Estimated by a model fitted to DFT

Compound; Case; Method; Result
c-Si; Ge_Si-K_i pair; ML-estimated HSE06; energy lowering upon pairing, Ge_Si(0) + K_i(+1) → Ge_Si–K_i(+1) 0.05 eV
3C-SiC; B on the Si sublattice in the first coordination shell of the Ag-on-C substitution; estimated HSE06; defect-pair binding energy for Ag_C(+2) + B_Si(0) → Ag_C–B_Si(+2) 2.75 eV
α-Al2O3; complex of one N atom in place of a host O atom and a single Cr interstitial at nearest-neighbour separation; ML-estimated HSE06; pair binding energy (N_O(0) + Cr_i(+3) → N_O–Cr_i(+3)) 0.84 eV
monoclinic HfO2; interstitial Fe immediately neighbouring Ta on the Hf sublattice; ML-estimated HSE06; neutral-state association energy 0.34 eV
β-Ga2O3; complex of a Nb_Ga substitution and interstitial Cu; ML-HSE06; binding energy (positive if they attract) (Nb_Ga(+2) + Cu_i(+2) → Nb_Ga–Cu_i(+4)) -1.21 eV